an ML model of the study of adsorption in HSE06+D4 (starting from r2SCAN's structures) predicts that the monoclinic YHf₈FeN₁₂(100) surface (P2₁/c, #14) has an adsorption energy of S by HSE06+D4 of -1.57 eV. ML-RPBE predicts that the tetragonal GeEr₂Se₄(100) surface (I4̄2d, #122) has an adsorption energy of H by RPBE of 0.92 eV. ML-r2SCAN gives the (211) surface of Pt2B (I4/mcm) an adsorption energy of N by r2SCAN of -0.03 eV. ML-BEEF-vdW, on RPBE's structures predicts that the cubic V₆GaZn(100) surface (Pm3̄, #200) has an adsorption energy of H by BEEF-vdW of -0.85 eV.